Estimates, from a fitted model

# ML-estimated enthalpy of formation [eV per atom]; ML-estimated mean atomic volume [Å^3]; ML-estimated Debye temperature [kelvin]; ML-estimated melting point [K]; ML-estimated highest zone-centre phonon frequency [meV]
Y2(CS3)3 (I213, #199), -0.75 23 241 829 157
Ni3Pb, -0.01 13.5 279 1264 29.8
LaGa5, -0.43 20 309 1050 30.1
Rb2Gd2I12Pt, -1.2 44 101 761 21.7
BeFe2O4, -2.1 9.6 658 1678 103
Zr3Pt, -0.68 20 238 1848 27.8
P3Br (Pm-3n, #223), -0.16 26 212 587 67.8
CdHgSe2O6, -1.0 15.1 224 860 101
Ca3La2Sn2Ir2, -0.71 26 205 1480 25.9
Nd3AlBr2O5, -3.4 17.4 318 1832 90.6
Ni0.16Co2.84O4, -1.3 9.4 517 1756 82.3
CrS2, -0.76 16.6 382 1357 52.5
MoSi3, -0.35 13.7 716 1936 55.7
CaAl3, -0.28 21 462 1258 40.4
AlTiB, -0.73 12.0 835 2255 84.5
GdSH, -1.7 16.0 359 1819 106